Estimates, from a fitted model

ML-estimated a-axis lattice constant [Angstrom]:
Cu₃HfMn₄O₁₂ (Im3̄, cubic): 7.18
Tl₂Se₃ (Ia3̄, cubic): 10.60
Ni2Nb0.95Mn0.05Ga (Fm-3m): 6.067
CsBiV₂H₂O₆ (I4̄2d, tetragonal): 7.38
ErIr₂BrO₄ (P4/mmm, tetragonal): 4.137
La₃OsI₃ (I4₁32, cubic): 13.75
TlHLi₃ (Pm3̄m, cubic): 4.345
BaZn₁₃ (Fm3̄c, cubic): 11.24